{"formula": "Y3Mn2Nb3O14", "sg": "C2", "xc": "ML-r2SCAN+U", "estimated band gap [eV]": 2.35}
{"formula": "LiSr2B5O10", "sg": "P2_1/m", "xc": "ML-r²SCAN", "estimated band gap [eV]": 5.78}
{"formula": "Tl16Zn7TaTe16", "sg": "P1", "xc": "ML-r2SCAN+rVV10", "estimated band gap [eV]": 0.34}
{"formula": "ordered La2AsTe0.5Se0.5", "sg": "P2/m", "xc": "ML-r2SCAN+rVV10", "estimated band gap [eV]": 0.00}
{"formula": "K3P", "sg": "Fm-3m", "xc": "ML-r2SCAN+rVV10", "estimated band gap [eV]": 1.22}
{"formula": "SbGaO4", "sg": "P2_1/m", "xc": "ML-r2SCAN+U+rVV10", "estimated band gap [eV]": 2.02}
{"formula": "NaTi2Cl9", "sg": "P6_3/m", "xc": "ML-r2SCAN+U+rVV10", "estimated band gap [eV]": 2.40}
{"formula": "LaYGe6", "sg": "P4/mmm", "xc": "ML-r²SCAN", "estimated band gap [eV]": 0.00}